Surrogate-model predictions

Within ML-HSE06, Y on the Ga sublattice adjacent to the Ca-on-Zn substitution in InGaZnO4 (P2/m) (an ordered alloy) is found to have a binding energy (positive if they attract) (between neutral defects) of 0.02 eV.
S_O + V_O complex, q = +2 in bixbyite Y2O3 was studied in surrogate r2SCAN, where its hopping barrier for long-range diffusion equals 1.9 eV.
Within ML-predicted HSE06, Cl substituting for Si directly beside Sb at a site normally held by Si in diamond cubic Si (Fd-3m) is found to have a Fermi-level-dependent binding energy at the valence band's top of -0.35 eV.
Sn on C's site next to a vacancy of Si in 4H-SiC was studied in estimated HSE06 (remark: shallow levels aren't counted), where its ε(+2/+1) referenced to the valence band edge equals 0.52 eV.
The In-on-B substitution in the first coordination shell of Hf at a site normally held by B in h-BN (P63/mmc) was studied in ML-predicted HSE06 (remark: shallow levels aren't counted), where its position of the 0/-1 level above the VBM equals 4.11 eV.
The first-neighbour pair formed by Zr at a site normally held by Si and the Sr_Si substitutional defect in β-Si3N4 was studied in ML-HSE06 (remark: shallow levels aren't counted), where its thermodynamic -1/-2 level above the valence band equals 2.2 eV.
A nearest-neighbor pair of a N atom at an interstitial site and a Sb_Ga substitution in zinc-blende GaP was studied in ML-HSE06 (remark: shallow levels aren't counted), where its thermodynamic charge transition level (+2/+1) from the valence band equals 0 eV.
Within surrogate r2SCAN, O(C) diffusing via V(C) in charge state 0 in C (diamond-cubic) is found to have a diffusion barrier of 6.14 eV.
Ca substituting for In directly beside a single Sc atom replacing In in c-In2O3 was studied in ML-predicted HSE06, where its binding energy of the complex formed via Ca_In(0) + Sc_In(0) → Ca_In–Sc_In(0) equals 0.34 eV.
Within ML-HSE06, substitutional Ta on the Zr site directly beside one Na atom in an interstitial position in monoclinic ZrO2 is found to have a binding energy for all-neutral constituents of 0.33 eV.
Within ML-predicted HSE06, the nearest-neighbour configuration of substitutional Hf on the La site and one Fe atom in an interstitial position in hexagonal La2O3 (P-3m1) (remark: shallow levels aren't counted) is found to have a +2/+1 level relative to the VBM of 3.28 eV.
Sr substituting for Si immediately neighbouring the Au_Ge substitutional defect in SiGe, ordered as zinc blende (the real alloy is random) was studied in ML-estimated HSE06, where its energy lowering upon pairing, Au_Ge(-1) + Sr_Si(0) → Au_Ge–Sr_Si(-1) equals 1.41 eV.
A nearest-neighbor pair of N substituting for As and a F_As substitution in zinc-blende GaAs was studied in ML-predicted HSE06 (remark: shallow levels aren't counted), where its transition level above valence band (+2/+1) equals 0.65 eV.
Within ML-estimated r2SCAN, the +1 state of Pd interstitial in wurtzite BeO is found to have a migration barrier of 0.89 eV.
The B_Ga-B_In pair in In0.5Ga0.5As, with In and Ga in alternate (001) planes (the real alloy is mostly random) was studied in surrogate HSE06, where its binding energy evaluated at the valence band's top equals -0.22 eV.
The nearest-neighbour pair of an extra Li atom between lattice sites and the Sb-on-Si substitution in low quartz (SiO2) was studied in ML-estimated HSE06, where its fixed-charge binding energy for Sb_Si(-1) + Li_i(-1) → Sb_Si–Li_i(-2) equals 1.03 eV.